tetragonal Ga₂SiS (I4̄2d), magnesium incorporated on the gallium sublattice / ML-DFT-HSE06 (remark: further charges may be stable) / transition level below conduction band (0/-1) 1.4 eV
orthorhombic Ca₃MgO₄ (Cmmm), carbon incorporated on the oxygen sublattice / ML-DFT-HSE06 (remark: further charges may be stable) / transition level below conduction band (0/-1) 2.3 eV
monoclinic CdZnSe₂ (Cm), arsenic incorporated on the selenium sublattice / ML-r²SCAN+rVV10 with HSE06 band edges (remark: further charges may be stable) / transition level below conduction band (0/-1) 1.3 eV
orthorhombic Ba₂SrBi₂ (Cmc2₁), lithium incorporated on the strontium sublattice / ML-r²SCAN+rVV10 with HSE06 band edges (remark: further charges may be stable) / transition level below conduction band (0/-1) 1.2 eV
BaMg11Bi6Sb2 (P1), interstitial Sb / ML-r²SCAN+rVV10 with HSE06 band edges (remark: further charges may be stable) / transition level below conduction band (0/-1) 0.5 eV
rhombohedral Ga₄AlSb₅ (R3m), selenium incorporated on the antimony sublattice / ML-r²SCAN+rVV10 with HSE06 band edges (remark: further charges may be stable) / transition level below conduction band (0/-1) 0.0 eV
Na3Ca2SbS6 (P2/c), Sb vacancy / ML-r²SCAN+rVV10 with HSE06 band edges (remark: further charges may be stable) / transition level below conduction band (0/-1) 0.6 eV
SnSe2 (P-3m1), Nb on Sn's site / ML-r²SCAN+rVV10 with HSE06 band edges (remark: further charges may be stable) / transition level below conduction band (0/-1) 0.1 eV
monoclinic SbGeS (P2₁/c), nitrogen incorporated on the sulfur sublattice / ML-DFT-HSE06 (remark: further charges may be stable) / transition level below conduction band (0/-1) 1.0 eV
orthorhombic Sr₂InB₄S₁₄ (Pmm2), oxygen incorporated on the sulfur sublattice / ML-DFT-HSE06 (remark: further charges may be stable) / transition level below conduction band (0/-1) 0.4 eV
anti-bixbyite trimagnesium diphosphide, carbon incorporated on the phosphorus sublattice / ML-DFT-HSE06 (remark: further charges may be stable) / transition level below conduction band (0/-1) 1.7 eV
spinel zinc aluminum sulfide, germanium incorporated on the aluminum sublattice / ML-DFT-HSE06 (remark: further charges may be stable) / transition level below conduction band (0/-1) 1.0 eV
monoclinic palladium(II) selenite (P2₁/m), hydrogen interstitial defect / ML-r²SCAN+rVV10 with HSE06 band edges (remark: further charges may be stable) / transition level below conduction band (0/-1) 1.2 eV
hexagonal gallium mononitride (P6₃mc), magnesium incorporated on the gallium sublattice / ML-DFT-HSE06 (remark: further charges may be stable) / transition level below conduction band (0/-1) 3.0 eV
hexagonal zirconium disulphide (P6₃/mmc), aluminum incorporated on the zirconium sublattice / ML-r²SCAN+rVV10 with HSE06 band edges (remark: further charges may be stable) / transition level below conduction band (0/-1) 1.3 eV
monoclinic germanium disulphide (P2₁/c), antimony incorporated on the germanium sublattice / ML-r²SCAN+rVV10 with HSE06 band edges (remark: further charges may be stable) / transition level below conduction band (0/-1) 1.4 eV
rhombohedral Be₄PoTe₃ (R3m), lithium incorporated on the beryllium sublattice / ML-r²SCAN+rVV10 with HSE06 band edges (remark: further charges may be stable) / transition level below conduction band (0/-1) 2.0 eV
cubic mercury(II) selenide (F4̄3m), sodium incorporated on the mercury sublattice / ML-r²SCAN+rVV10 with HSE06 band edges (remark: further charges may be stable) / transition level below conduction band (0/-1) 0.1 eV
orthorhombic ZnGaSN (Pca2₁), antisite nitrogen on the sulfur sublattice / ML-r²SCAN with HSE06 band edges (remark: further charges may be stable) / transition level below conduction band (0/-1) 2.6 eV
orthorhombic Li₂MgBr₄ (Cmmm), selenium incorporated on the bromine sublattice / ML-r²SCAN with HSE06 band edges (remark: further charges may be stable) / transition level below conduction band (0/-1) 3.9 eV
orthorhombic trimagnesium diborate (Pnnm), boron self-interstitial / ML-DFT-HSE06 (remark: further charges may be stable) / transition level below conduction band (0/-1) 2.2 eV
CdZnTe2 (P-4m2), Li on Zn's site / ML-DFT-HSE06 (remark: further charges may be stable) / transition level below conduction band (0/-1) 1.8 eV
orthorhombic In₄AsP₃ (Amm2), silicon incorporated on the phosphorus sublattice / ML-r²SCAN+rVV10 with HSE06 band edges (remark: further charges may be stable) / transition level below conduction band (0/-1) 1.1 eV
AgCd2AlSe4 (I-42m), I on Se's site / ML-DFT-HSE06 (remark: further charges may be stable) / transition level below conduction band (0/-1) 0.0 eV
hexagonal SrLaP₂ (P6̄2m), selenium incorporated on the phosphorus sublattice / ML-DFT-HSE06 (remark: further charges may be stable) / transition level below conduction band (0/-1) 0.2 eV
orthorhombic Te₂SeO₇ (Pmn2₁), manganese incorporated on the tellurium sublattice / ML-DD-RSH-CAM (remark: further charges may be stable) / transition level below conduction band (0/-1) 3.4 eV
monoclinic KSrB₅O₉ (P2₁/c), nitrogen incorporated on the oxygen sublattice / ML-DD-RSH-CAM (remark: further charges may be stable) / transition level below conduction band (0/-1) 5.0 eV
orthorhombic barium indium oxide, carbon incorporated on the oxygen sublattice / ML-r²SCAN with HSE06 band edges (remark: further charges may be stable) / transition level below conduction band (0/-1) 0.3 eV
tetragonal Ba₄Bi₂O (I4mm), platinum incorporated on the oxygen sublattice / ML-r²SCAN+rVV10 with HSE06 band edges (remark: further charges may be stable) / transition level below conduction band (0/-1) 0.4 eV
hexagonal cadmium(II) selenide (P6₃mc), arsenic incorporated on the selenium sublattice / ML-DFT-HSE06 (remark: further charges may be stable) / transition level below conduction band (0/-1) 0.9 eV
LiCaCuSiSeS3 (Cmcm), Cu vacancy / ML-DFT-HSE06 (remark: further charges may be stable) / transition level below conduction band (0/-1) 2.6 eV
trigonal Sr₂CaO₃ (P3̄m1), cobalt incorporated on the calcium sublattice / ML-r²SCAN with HSE06 band edges (remark: further charges may be stable) / transition level below conduction band (0/-1) 1.1 eV